# Output of a DFT surrogate for possibly hypothetical materials (not simulated directly)

ML-r2SCAN run on orthorhombic Ba3InSb3 (space group Pnma, #62), temperature: 300 finished: isotropic average of the lattice thermal conductivity tensor at room temperature without isotopic disorder (phonon Boltzmann equation, r2SCAN meta-GGA) = 1.0 W/mK